crystal & space group & case & theory & remark & E$_{vac}$ − E$_{VBM}$ [eV] \\
\hline
yttrium monosilicate & Pnma, No. 62 & (210) face & ML-r2SCAN meta-GGA & - & 6.56 \\
ErAsO4 & I41/amd & (211) surface & ML-r2SCAN meta-GGA & 4f levels left out & 7.48 \\
Ba3Hf2Pt2WCl2O13 & R-3c & (11-23) surface & ML-r2SCAN+rVV10 & - & 5.26 \\
ordered Zn$_{0.5}$Mg$_{0.5}$Se & Cm, No. 8 & (010) face & ML-r2SCAN meta-GGA & - & 6.28 \\